Estimated by a model fitted to DFT

formula; functional; remark; work of separation [J/m²]
trigonal Zr5Te6(10-11)/cubic YPd3(110); ML-r2SCAN+rVV10; -; 2.06
Pm-3m HfRu(110) on P21/m ZrSe3(001); ML-r2SCAN+rVV10; this method failed a lab check: work of separation; 2.04
hexagonal Ta2AlC(0001)/cubic MgAg(110); ML-r2SCAN+rVV10; -; 3.43
Zr(0001) on VN(001) (rock salt structure); ML-r2SCAN+rVV10; this method has passed no lab check, and failed one on pairs that react; 3.56
Pnma SrRuO3(010) on Pbca ZnSb(100); ML-r2SCAN+rVV10; this method failed a lab check: work of separation; 1.35
cubic Laves phase YNi2(100)/tetragonal Mo5Si3(100); ML-r2SCAN+rVV10; -; 4.07
cubic VN(100)/cubic Laves phase ScNi2(110); ML-r2SCAN+rVV10; -; 2.85
orthorhombic FeP2(001)/orthorhombic CaSc2O4(100); ML-r2SCAN+rVV10; -; 0.87
cubic Co2MnSi(111)/cubic FeNi3(100); ML-r2SCAN+rVV10; -; 4.64
tetragonal Ni3P(110)/rock-salt PaAs(100); ML-r2SCAN+rVV10; -; 2.53
cubic RuAl(110)/bcc Li(110); ML-r2SCAN+rVV10; -; 2.31
tetragonal Cr5B3(112)/orthorhombic Sr3As4(010); ML-r2SCAN+rVV10; this method failed a lab check: work of separation; 2.44